Estimates for ideal, clean interfaces

1. Ce(111) on CaTiO3(001) (orthorhombic perovskite structure): ML-estimated r2SCAN+rVV10 (remark: this method failed a lab check: a work of adhesion's change between two substrates) ideal work of separation (W$_{sep}$) 1.8 J m⁻²
2. R-3m Bi(01-12) on Immm Sr2PdO3(101): ML-estimated r2SCAN+rVV10 (remark: this method failed a lab check: work of separation) separation work 0.6 J m⁻²
3. Au(001)/Al-terminated Ti$_{2}$AlC(0001) (211 MAX structure) interface: ML-estimated r2SCAN+rVV10 (remark: this method has passed no lab check, and failed one on pairs that react) ideal work of separation (W$_{sep}$) 3.1 J m⁻²
4. MgAg(110) on top of Mo$_{2}$B(001): ML-estimated r2SCAN+rVV10 separation work 2.9 J m⁻²
5. Os(10$\bar{1}$0) on top of TaO$_{2}$(101): ML-estimated r2SCAN+rVV10 separation work 3.6 J m⁻²
6. Fe$_{2}$B(001) on top of Li$_{2}$CN$_{2}$(100): ML-estimated r2SCAN+rVV10 (remark: this method failed a lab check: work of separation) separation work 0.8 J m⁻²
7. VB$_{2}$(10$\bar{1}$1) on top of NbB$_{2}$(10$\bar{1}$1): ML-estimated r2SCAN+rVV10 separation work 2.6 J m⁻²
8. tetragonal MoO$_{2}$(100) on top of SrCaGe(100): ML-estimated r2SCAN+rVV10 (remark: this method failed a lab check: work of separation) separation work 1.6 J m⁻²
9. Hf$_{3}$AlN(001) on top of cubic C(111): ML-estimated r2SCAN+rVV10 (remark: this method failed a lab check: work of separation) separation work 5.5 J m⁻²
10. I4/mcm Pt3Ge(101) on Pm-3m PrMg(100): ML-estimated r2SCAN+rVV10 separation work 3.7 J m⁻²
11. Fm-3m Pt(100) on Pbcn FeAl3Si2(100): ML-estimated r2SCAN+rVV10 separation work 5 J m⁻²
12. Ti$_{8}$C$_{5}$(0001) on top of ScVO$_{4}$(100): ML-estimated r2SCAN+rVV10 (remark: this method failed a lab check: work of separation) separation work 3.5 J m⁻²
13. Pd$_{3}$Te$_{2}$(021) on top of Bi(01$\bar{1}$2): ML-estimated r2SCAN+rVV10 separation work 1.3 J m⁻²
14. P63/mmc AlTi4N3(0001) on P-6m2 NbN(10-10): ML-estimated r2SCAN+rVV10 separation work 4.9 J m⁻²
15. SrTl(111) on top of BaMg$_{2}$As$_{2}$(0001): ML-estimated r2SCAN+rVV10 (remark: this method failed a lab check: work of separation) separation work 1 J m⁻²
16. Pm-3m MgAg(110) on Fm-3m DyH2(110): ML-estimated r2SCAN+rVV10 separation work 1.3 J m⁻²